{"compound": "LaYAg3", "space_group": "Cmcm", "method": "ML-r²SCAN", "elastic modulus c44 [GPa]": 15.6}